Rough figures, taken from calculations and perturbed at random

{"compound": "wurtzite GaN", "space_group": "P6₃mc", "system": "Al–vacancy defect pair (AlGa–VN)", "method": "approximate HSE06", "complex binding energy (isolated defects minus complex) for Al_Ga[0] + V_N[3+] → (Al_Ga–V_N)[3+] [eV]": -0.26}
{"compound": "baddeleyite-type HfO₂", "system": "Si–Ta defect pair (SiHf–TaHf)", "method": "approximate HSE06", "complex binding energy (isolated defects minus complex) for neutral pair from neutral constituents [eV]": 0.17}
{"compound": "theta-Al₂O₃", "system": "Mg–vacancy defect pair (MgAl–VAl)", "method": "approximate HSE06", "remark": "Mg_Al–v_Al(+2) can rearrange into a lower defect; the host may rearrange around Mg_Al–v_Al(+2); Mg_Al–v_Al can rearrange into a lower defect; the host may rearrange around v_Al(+1)", "complex binding energy (isolated defects minus complex) for Mg_Al[+] + V_Al[+] → (Mg_Al–V_Al)[2+] [eV]": 1.17}
{"compound": "4H-SiC", "space_group": "P63mc", "system": "C on Si's site next to O on C's site", "method": "approximate HSE06", "complex binding energy (isolated defects minus complex) for C_Si[0] + O_C[+] → (C_Si–O_C)[+] [eV]": 2.55}